Estimated by a model fitted to DFT

surrogate r2SCAN+rVV10 run on MgCu2(100)/Sb2TeSe2(0001) interface (remark: this method failed a lab check: work of separation) finished: work of separation per unit area = 1.45 J/m²
surrogate r2SCAN+rVV10 run on Ir(111) coating on MoC(10−11) (tungsten carbide type) (remark: this method has passed no lab check, and failed one on pairs that react) finished: interface separation energy = 4.48 J/m²